Estimates, from a fitted model

compound | ML-estimated incompressibility [GPa]
V2CeS7: 40.6
P21/c BaGe2WO7: 84
Ni2ScO4: 178
Ti2AlHS6: 32.1
I41/a SrW0.9Nb0.1O4: 70
SrNa3Sb3S7: 28.8
Al2La2SrO7: 160
Pd3Sb: 150
Ga2Mn3Ge3O12: 166
Ta4Nb9: 177
Im-3 Ni4Sb3.23Sn8.77: 84
AlIn2O4: 178
CuGeS2: 73
Al2BaLu2O7: 157
Fm-3m Ca0.99Er0.01F2.038: 84
KOs4Sb12: 100